Surrogate-model predictions for possibly hypothetical materials (not first-principles results).

ML-r²SCAN+rVV10 with HSE06 band edges run on Pnma Co2Si(001) on Fm-3m MgO(100), fit 2 (remark: this method failed a lab check) finished: electron barrier = 3.6 eV
ML-r²SCAN+rVV10 with HSE06 band edges run on Al (110) contact to Cu2CdSiSe4 (010) (remark: this method failed a lab check) finished: electron barrier = 0.3 eV